Estimated by a model fitted to DFT

formula  space group  case  theory  remark  result
rutile GeO2  P42/mnm  Cu on Ge's site next to interstitial Cr  surrogate HSE  -  binding energy E_b (Fermi level at the conduction band minimum, > 0 is attractive) 2.13 eV
aluminum arsenide  -  defect pair of a Mn-for-Al substitution and a Ga-for-Al substitution  ML-HSE  shallow levels aren't counted  ε(0/−1) − E_v 0.93 eV
4H-silicon carbide  -  S interstitial migration, singly positive  ML-predicted HSE  -  migration barrier 1.94 eV
beta-Ga2O3  C2/m  Fe on Ga's site next to Si on Ga's site  estimated HSE  shallow levels aren't counted  ε(+1/0) − E_v 3.34 eV
HZO  Pc, monoclinic  defect pair of an In-for-Hf substitution and a Ga-for-Hf substitution, modeled as an ordered alloy  ML-HSE  -  binding energy E_b (neutral defects, > 0 is attractive) 0.84 eV
GaP  F-43m  Ta migration by the interstitial mechanism, zinc-blende, charge +1  ML-estimated r²SCAN  -  migration barrier 1.59 eV
HfSiO4  I41/amd  Cl on O's site next to Na on Hf's site  ML-predicted HSE  -  binding energy E_b ((Cl(O)-Na(Hf))⁻¹ formed from Cl(O)⁺¹ + Na(Hf)⁻², > 0 is attractive) 1.96 eV
indium phosphide  -  defect pair of the C interstitial and a B-for-In substitution  estimated HSE  shallow levels aren't counted  ε(+2/+1) − E_v 0.65 eV
m-hafnium oxide  -  defect pair of the Mn interstitial and the H interstitial  ML-predicted HSE  -  binding energy E_b ((H(i)-Mn(i))⁺³ formed from H(i)⁺¹ + Mn(i)⁺², > 0 is attractive) -0.28 eV
ceria (CeO2)  Fm-3m  Cl on O's site next to Se on O's site  surrogate HSE  shallow levels aren't counted  ε(+7/+5) − E_v 0.64 eV
SrTiO3  I4/mcm  Ni migration by the interstitial mechanism, tetragonal, charge +4  ML-predicted r²SCAN  -  migration barrier 2.22 eV
C  Fd-3m  Cu migration by the vacancy mechanism, diamond-cubic, on C's site, paired with a vacancy of C, charge +1  estimated HSE  -  migration barrier 6.82 eV